Machine-learning estimates for real and hypothetical materials (not first-principles results):

ML-DFT (r2SCAN) run on amorphous Ni55Mo19Si14P12 (remark: a learned potential made the glass) finished: formation energy = -0.28 eV/atom